Compound	Space group	System	Theory	Result
Cu2 Ge1 Hg1 S2 Te2	#5	at 300 K	ML-r²SCAN+rVV10	isotopically pure κ<sub>ph</sub> 1.51 W/mK
Ba8 S17 Se1 Zr5	#7	at 300 K	ML-r²SCAN+rVV10	isotopically pure κ<sub>ph</sub> 0.81 W/mK
Mg1 O20 P4 V4	#2	at 300 K	ML-r²SCAN+U	isotopically pure κ<sub>ph</sub> 4.2 W/mK
Al2 Ca3 Ge3 Se9	#12	at 300 K	ML-r²SCAN+rVV10	isotopically pure κ<sub>ph</sub> 1.14 W/mK
Ga1 Gd7 O12	#24	at 300 K	ML-DFT (r2SCAN)	isotopically pure κ<sub>ph</sub> 7.4 W/mK
LuBeAlO4	Pnma	-	ML-DFT (r2SCAN)	isotopically pure average lattice thermal conductivity at 300 K (r2SCAN, BTE) 10.1 W/mK
Bi5 O16 P1 Se2	#156	-	ML-DFT (r2SCAN)	isotopically pure average lattice thermal conductivity at 300 K (r2SCAN, BTE) 0.98 W/mK
Ag4 S4 Ti1	#121	-	ML-DFT (r2SCAN)	isotopically pure average lattice thermal conductivity at 300 K (r2SCAN, BTE) 0.46 W/mK
La2NbO4	P4/n	-	ML-DFT (r2SCAN)	isotopically pure average lattice thermal conductivity at 300 K (r2SCAN, BTE) 6.2 W/mK
spiroffite (Mn<sub>2</sub>Te<sub>3</sub>O<sub>8</sub>)	-	at 300 K	ML-r²SCAN+U	isotopically pure κ<sub>ph</sub> 1.87 W/mK
Ca3 Nb1 O17 Pt2 Ti4	#2	at 300 K	ML-DFT (r2SCAN)	isotopically pure κ<sub>ph</sub> 3.9 W/mK
BaPbCdF6	P3m1	at 300 K	ML-r²SCAN+U	isotopically pure κ<sub>ph</sub> 1.08 W/mK
Sr3Ga3Ge2TaO14	P321	at 300 K	ML-DFT (r2SCAN)	isotopically pure κ<sub>ph</sub> 1.78 W/mK
Be9 Bi2 Hf9 O36 Sc4	#230	at 300 K	ML-DFT (r2SCAN)	isotopically pure κ<sub>ph</sub> 2.96 W/mK
N2 P4 Sr3	#14	-	ML-r²SCAN+rVV10	isotopically pure average lattice thermal conductivity at 300 K (r2SCAN, BTE) 2.75 W/mK
As1 Ge1 K2 Sn1 Te6	#5	at 300 K	ML-r²SCAN+rVV10	isotopically pure κ<sub>ph</sub> 0.318 W/mK
Ga2 Se1 Te2	#164	temperature: 300	ML-r²SCAN+rVV10	isotopically pure average lattice thermal conductivity at 300 K (r2SCAN, BTE) 3.18 W/mK
Au1 Cu1 Na4 P2	#81	-	ML-DFT (r2SCAN)	isotopically pure average lattice thermal conductivity at 300 K (r2SCAN, BTE) 1.19 W/mK
Cu1 O4 Rb1	#19	temperature: 300	ML-r²SCAN+rVV10	isotopically pure average lattice thermal conductivity at 300 K (r2SCAN, BTE) 1.05 W/mK
LaGdBeO4	Pmm2	-	ML-DFT (r2SCAN)	isotopically pure average lattice thermal conductivity at 300 K (r2SCAN, BTE) 3.5 W/mK
Be3 Mg1 S4	#215	temperature: 300	ML-DFT (r2SCAN)	isotopically pure average lattice thermal conductivity at 300 K (r2SCAN, BTE) 35 W/mK
Al4 La1 O12 Y3	#155	at 300 K	ML-DFT (r2SCAN)	isotopically pure κ<sub>ph</sub> 5.7 W/mK
Li2PbF6	P-31m	at 300 K	ML-DFT (r2SCAN)	isotopically pure κ<sub>ph</sub> 2.97 W/mK
Ca2 Co1 Ni1 O12 Si4	#5	at 300 K	ML-r²SCAN+U	isotopically pure κ<sub>ph</sub> 6.2 W/mK